Estimates, from a fitted model

Table. ML-estimated Vickers hardness [HV].
WVRbO6 is 434
Co1.47Cr0.53FeGe is 643
BaLuLiS3 is 286
PtTl3 is 129
Al0.97Yb0.03BO3 is 1706
Zr2SeB (P6_3/mmc, no. 194) is 916
Ta0.8V0.2C is 3514
CrTePtO6 is 1122
Ho6PdSe2 is 306
FeCrSi is 898
CuCo2 is 202
AlY3N (Pm-3m, no. 221) is 934
NaPrSrS3 (Pnma, no. 62) is 234
La2.9Dy0.1NbS7 is 320
YCu2Si2 is 516
BaGePd is 269
Ir2Eu is 378
BOTa is 1931
P3Rh7 is 749
Zr0.2Ti0.8Sb3 is 369
NiN6 is 286
Sc3Ge is 421
AgSmSrS3 is 226
Bi2Y2O7 is 834
Ni0.95Rh0.05S2 is 648
Ce0.84La0.16 is 34.0
ZrNiTiNbSc (Im-3m, no. 229) is 455
Al5Hf2Ge5 is 508
H1.88Sc0.05Y0.95 is 373
Au3PbTl4 is 91
Pd2BSe is 423
Ba2SrSb2 is 162